Estimated by a model fitted to DFT

compound; space group; system; theory; remark; result
polar orthorhombic HfO2; -; nearest-neighbour configuration of B substituting for Hf and interstitial Cu; ML-estimated HSE06; -; complex binding energy for total charge -4 1.32 eV
bulk 2H-MoS2; -; chlorine substituting for sulfur paired with an oxygen atom occupying a sulfur site; surrogate HSE06; -; fixed-charge binding energy (q = 0) 0.17 eV
SiC; P63mc; Fe migration by the interstitial mechanism, 4H, charge +1; ML-estimated HSE06; -; migration barrier 2.39 eV
zinc-blende GaAs; F-43m; C_Ga-Ni_i complex; estimated HSE06; -; neutral-state association energy 0.56 eV
diamond; -; C_i defect paired with the Cl_C substitutional defect at nearest-neighbour distance; ML-predicted HSE06; -; binding energy of the 0 complex 6.18 eV
cubic Y2O3; Ia-3; Zn_Y-N_i complex; ML-predicted HSE06; shallow levels aren't counted; E(-3/-4) − E_VBM 4.77 eV
wurtzite AlN; -; Zn on Al's site next to Zr on Al's site; estimated HSE06; -; binding energy (positive if they attract) (between neutral defects) 4.36 eV
rutile SnO2; -; Ag_Sn-Fe_Sn complex; ML-HSE06; shallow levels aren't counted; ε(+2/+1) above the valence band maximum 0.12 eV
bixbyite In2O3; -; N_O-Se_O complex; surrogate HSE06; shallow levels aren't counted; E(+4/+3) − E_VBM 0.97 eV
TiN; Fm-3m; Re_N bound to a nearest-neighbour N vacancy, rock-salt; surrogate r2SCAN; -; long-range migration barrier 3.74 eV
α-quartz SiO2; -; As_O + V_O complex with charge -1; ML-r2SCAN; -; migration barrier 4.62 eV
silicon; -; complex of an Ag atom occupying a Si site and As substituting for Si; surrogate HSE06; -; binding energy (positive if they attract) (Fermi level at the conduction band's bottom) 1.35 eV